amorphous Te0.77Al0.12Nb0.11O1.995 | ML-r²SCAN+rVV10 (remark: a learned potential made the glass) | density 5.22 g/cm³